{"formula": "C₁₄H₁₄O₆", "sg": "P1̄, No. 2", "case": "point defect Va_O", "xc": "ML-r2SCAN with HSE06 band edges", "remark": "further charges may be stable", "(+/0) defect level above the top of the valence band [eV]": 0.5}
{"formula": "Ca₃OSn", "sg": "Pm3̄m, No. 221", "case": "point defect N_O", "xc": "ML-r2SCAN with HSE06 band edges", "remark": "further charges may be stable", "(+/0) defect level above the top of the valence band [eV]": 0.0}
{"formula": "CKN₃O₂", "sg": "P2₁/c, No. 14", "case": "point defect S_C", "xc": "ML-r2SCAN with HSE06 band edges", "remark": "further charges may be stable", "(+/0) defect level above the top of the valence band [eV]": 1.1}
{"formula": "Ca3W2O9", "sg": "C2/c", "case": "interstitial H", "xc": "ML-HSE06", "remark": "further charges may be stable", "(+/0) defect level above the top of the valence band [eV]": 3.8}
{"formula": "CuGeInS₄", "sg": "I4̄, No. 82", "case": "point defect F_S", "xc": "ML-HSE06", "remark": "further charges may be stable", "(+/0) defect level above the top of the valence band [eV]": 1.5}
{"formula": "GeO₄Si", "sg": "P3₁21, No. 152", "case": "point defect N_Ge", "xc": "ML-HSE06", "remark": "further charges may be stable", "(+/0) defect level above the top of the valence band [eV]": 2.5}
{"formula": "BeCdO₂", "sg": "I4̄2d, No. 122", "case": "point defect O_Cd", "xc": "ML-DD-RSH-CAM", "remark": "further charges may be stable", "(+/0) defect level above the top of the valence band [eV]": 1.7}
{"formula": "MoNa₄O₄", "sg": "Cmcm, No. 63", "case": "point defect Mg_Na", "xc": "ML-DD-RSH-CAM", "remark": "further charges may be stable", "(+/0) defect level above the top of the valence band [eV]": 3.2}
{"formula": "Bi2Se3", "sg": "Pnma", "case": "As on Se's site", "xc": "ML-DD-RSH-CAM", "remark": "further charges may be stable", "(+/0) defect level above the top of the valence band [eV]": 0.6}
{"formula": "Mg₃S₂Se", "sg": "Immm, No. 71", "case": "point defect Co_Mg", "xc": "ML-r2SCAN with HSE06 band edges", "remark": "further charges may be stable", "(+/0) defect level above the top of the valence band [eV]": 0.5}
{"formula": "Cu₃Sb₄Y₃", "sg": "I4̄3d, No. 220", "case": "point defect S_Sb", "xc": "ML-HSE06", "remark": "further charges may be stable", "(+/0) defect level above the top of the valence band [eV]": 0.6}
{"formula": "AgGaMgTe₃", "sg": "Cm, No. 8", "case": "point defect Ga_Mg", "xc": "ML-HSE06", "remark": "further charges may be stable", "(+/0) defect level above the top of the valence band [eV]": 1.1}